InVF$_{3}$ (R$\bar{3}$) | ML-HSE06 | predicted band gap: 1.73 eV
amorphous Ti44Sc23Ta19Hf14 oxide | ML-r²SCAN+rVV10 (remark: a learned potential made the glass) | density: 5.71 g/cm³
BaCa(O$_{2}$)$_{2}$ (P$\bar{1}$) | ML-r²SCAN | formation energy: -2.12 eV/atom
K$_{4}$Rh$_{3}$IrS$_{8}$ (R$\bar{3}$m) | ML-r²SCAN+rVV10 (remark: without LO-TO splitting) | highest zone-center phonon frequency: 353 cm-1